Machine-learning estimates for real and hypothetical materials

Calculations on Pb (111)/BaSO$_{4}$ (001) with ML-r2SCAN+rVV10 with HSE06 band edges yield an electron barrier of 3.93 eV.
With ML-r2SCAN+rVV10 with HSE06 band edges, we obtain for AgMg (110)/LaScO$_{3}$ (100) an electron barrier of 1.85 eV.
Calculations on Ir(001) on MgSiN2(100) (β-NaFeO2 structure) with ML-r2SCAN+rVV10 with HSE06 band edges yield an electron barrier of 3.47 eV.
Calculations on Cu (111)/Si$_{2}$N$_{2}$O (010) with ML-r2SCAN+rVV10 with HSE06 band edges yield an electron barrier of 4.25 eV.